Properties predicted by machine learning for known or invented materials (not simulated directly)

Q: What does ML-r2SCAN+rVV10 with HSE06 band edges give for the P6/mmm TaB2(10-12)/Fm-3m SrSe(100) interface (remark: this method failed a lab check)?
A: The electron injection barrier is 0.57 eV.

Task: estimate the ML-r²SCAN result for tetragonal Be4Mg4Si7GeSb16 (space group I-4, no. 82).
Answer: average LTC at room temperature excluding isotope scattering, from r2SCAN Boltzmann transport calculations 16.2 W m-1 K-1

Q: What does ML-r2SCAN with HSE06 band edges give for Li on Zn's site in Zn2Te3O8 (space group C2/c) (in the growth that favours it most) (remark: further charges may be stable)?
A: The defect formation energy at mid-gap is -0.03 eV.

Task: estimate the ML-r²SCAN result for the ZnO(10-10)–VPt2 interface.
Answer: interface energy E_int 1.32 J m-2

Task: estimate the ML-HSE06 + SOC result for the Si1−xGex (x = 0.90625)/AlAs1−xPx (x = 0.375) heterojunction, coherently strained to (110)-oriented Ge (remark: this method failed a lab check).
Answer: valence-band offset (Si0.09375Ge0.90625 minus AlAs0.625P0.375) 1.33 eV

Q: What does ML-r2SCAN+rVV10 with HSE06 band edges give for the Fm-3m GeTe(100)/P4/nmm AgLaOS(001) heterojunction?
A: The valence-band offset (GeTe minus AgLaOS) is 0.67 eV.

Q: What does ML-r2SCAN+rVV10 give for amorphous Cu43Ta35Zr22 at 2.855 g/cm³ (remark: a learned potential made the glass)?
A: The formation energy per atom (E_form) is 0.29 eV per atom.

Q: What does ML-r2SCAN, quasi-harmonic to first order give for cubic CoBe3 (space group Fm-3m, no. 225)?
A: The direction-averaged linear expansion coefficient α_L(300 K) computed with the r2SCAN functional is 10.8 ×10⁻⁶ K⁻¹.

Task: estimate the ML-RPBE result for the (10-14) surface of VPd2W (space group R3m).
Answer: ΔE_C (RPBE) 1.34 eV

Q: What does ML-r2SCAN+rVV10 give for 1L PtSe2 contacted by CuZn(110)?
A: The ideal work of separation (unrelaxed) is 0.92 J m-2.

Task: estimate the ML-r²SCAN result for tetragonal Ta5GeSi2 (space group I4/mcm, no. 140).
Answer: intrinsic resistivity at 300 K 29.2 μΩ cm

Task: estimate the ML-r2SCAN+rVV10 result for Nb0.67Bi0.33Ox glass (remark: a learned potential made the glass).
Answer: volumetric mass density 5.77 g/cm3

Task: estimate the ML-r2SCAN+rVV10 result for monoclinic KYMgS3 (space group P21/m, no. 11) (T = 300 K).
Answer: lattice thermal conductivity κ_pure of isotopically pure material 2.46 W m-1 K-1

Q: What does ML-r2SCAN, from the Fermi surface give for orthorhombic Tl4PdCs (space group Pmma, no. 51)?
A: The mean plasma frequency is 3.33 eV.

Q: What does ML-r²SCAN give for LaMgP2 (space group P21/c)?
A: The bulk elastic modulus is 67 GPa.

Q: What does ML-HSE06 give for the (201) surface of LiIn5Se8 (space group P-42m) (from the bulk band edges)?
A: The ionisation energy is 6.45 eV.